# Values estimated by a neural network for known or invented materials

In3Zn4Ba2 (No. 64) / ML-DFT-r2SCAN / predicted band gap E_g 0.00 eV
CoZn2MnLi2K2H12 (No. 225) / ML-DFT-r2SCAN / predicted band gap E_g 1.10 eV
NbSb2 (No. 164) / ML-rev-vdW-DF2 / predicted band gap E_g 0.00 eV
Sc2Ba2Se5 (No. 15) / ML-DFT-r2SCAN / predicted band gap E_g 1.72 eV
CsHf3Ti6N9 (Cc) / ML-DFT-r2SCAN / predicted band gap E_g 0.00 eV
Zn2BeMg2Ca15Se20 (No. 33) / ML-r²SCANh / predicted band gap E_g 3.22 eV
Zn2AgCa2 (No. 15) / ML-DFT-r2SCAN / predicted band gap E_g 0.00 eV
Zr2InSiNi2Ge2 (No. 12) / ML-DFT-r2SCAN / predicted band gap E_g 0.00 eV